Machine-learning estimates, not calculations

ML-estimated r²SCAN+rVV10 gives a film of monoclinic alumina(100) on monoclinic calcium orthovanadate (201) a work of separation of 0.8 J/m².

ML-estimated r²SCAN+rVV10 gives a film of hexagonal beryllium(10-10) on t-HfO2(101) (remark: this method failed a lab check: work of separation) a work of separation of 1.2 J/m².

ML-estimated r²SCAN+rVV10 predicts that Fm-3m Rh2P(111) on P6222 NbGe2(0001) has a work of separation of 3.1 J/m².

ML-estimated r²SCAN+rVV10 predicts that a film of full-Heusler Co2FeAl(111) on α-Ti2Se(010) has a work of separation of 4.1 J/m².

ML-estimated r²SCAN+rVV10 gives a film of cubic cobalt monosilicide (100) on trigonal CuScS2(11-20) (remark: this method failed a lab check: work of separation) a work of separation of 1.8 J/m².

ML-estimated r²SCAN+rVV10 gives a film of hexagonal gallium(II) sulfide (0001) on CaFe2O4-type strontium yttrium oxide (100) a work of separation of 0.4 J/m².

ML-estimated r²SCAN+rVV10 predicts that a film of Cu3Au-type VIr3(111) on hexagonal carbon(0001) has a work of separation of 0.5 J/m².

ML-estimated r²SCAN+rVV10 gives a film of tetragonal SrAu2O4(112) on cubic ScAuSn(110) a work of separation of 3.4 J/m².

ML-estimated r²SCAN+rVV10 gives a film of hexagonal Mo2GaC(10-12) on CuAu-type NbIr(110) a work of separation of 4.3 J/m².

ML-estimated r²SCAN+rVV10 predicts that a film of cubic TbNiSb(100) on tetragonal strontium orthotitanate (001) has a work of separation of 1.2 J/m².

ML-estimated r²SCAN+rVV10 predicts that a film of cubic PmPo(100) on hexagonal lanthanum(0001) has a work of separation of 1.5 J/m².

ML-estimated r²SCAN+rVV10 gives Im-3m Li(100) on I4/mmm Ba2ZrO4(001) (remark: this method failed a lab check: work of separation) a work of separation of 0.8 J/m².

ML-estimated r²SCAN+rVV10 gives a film of hexagonal hafnium(10-11) on L12 PaIr3(111) a work of separation of 4.7 J/m².

ML-estimated r²SCAN+rVV10 gives Cmc21 Ca3Ti2O7(100) on Pm-3m LaAlO3(110) a work of separation of 1.1 J/m².

ML-estimated r²SCAN+rVV10 predicts that a film of orthorhombic Ru5Si3(110) on tetragonal digallium pentatelluride (101) (remark: this method failed a lab check: work of separation) has a work of separation of 2.2 J/m².

ML-estimated r²SCAN+rVV10 gives Fm-3m Ag(110) on R-3 Y6WO12(11-20) (remark: this method failed a lab check: work of separation) a work of separation of 0.8 J/m².